Estimates, from a fitted model

# ML-estimated lattice constant a [nm]; ML-estimated thermal conductivity [W/(m K)]
Gd$_{3}$Al$_{0.15}$Sb$_{4.85}$S$_{12}$ [I$\bar{4}$3m] | 1.009 0.76
CaHfZrTiCo [Im$\bar{3}$m] | 0.641 7.0
TiIn$_{3}$ [Pm$\bar{3}$m] | 0.4315 39.8
NaMgBP2O11 [P61] | 0.864 2.06
Cs3Bi2Br7.64I1.36 [P-3m1] | 0.805 0.213
Al$_{0.01}$B$_{0.99}$ [Fd$\bar{3}$m] | 0.645 44.1
EuLa [Pm-3m] | 0.4164 8.5
SmFeReO$_{6}$ [P$\bar{3}$] | 0.5184 2.63
Ag$_{0.6}$Li$_{1.4}$Se$_{9}$Ni$_{14}$ [I4/m] | 0.899 7.0
La21Sc8Bi7C12 [Fm-3m] | 0.692 2.85
Ta$_{0.9}$Zr$_{0.1}$Al$_{3}$ [I4/mmm] | 0.4042 12.8
Li$_{16}$Ta$_{2}$N$_{8}$O [R$\bar{3}$] | 0.695 3.44
MgIr2O4 [Fd-3m] | 0.847 14.2
SrCu$_{3}$Ge$_{4}$O$_{12}$ [Im$\bar{3}$] | 0.734 5.2
BaLiCl3 [Pm-3m] | 0.4585 1.32
NaLa$_{0.8}$Yb$_{0.2}$Re$_{4}$H$_{8}$O$_{20}$ [P$\bar{4}$n2] | 1.003 1.63
ScSi$_{2}$Au$_{2}$ [I4/mmm] | 0.4047 28.8
GdPt13 [Fm-3c] | 0.829 27.3
Ni0.92Pd0.08 [Fm-3m] | 0.4748 143
Pd$_{0.0285}$Hg$_{0.9205}$Ba$_{2}$CuO$_{4.02}$ [P4/mmm] | 0.4111 2.05
TmTaCu$_{3}$ [Pm$\bar{3}$m] | 0.3867 24.1
Cr$_{2}$BiSbO$_{6}$ [R3] | 0.5596 1.73
Cu3Co2Si3O12 [Ia-3d] | 1.074 4.90
Cu2.96Mg0.04NiNb2O9 [P-3m1] | 0.5203 2.33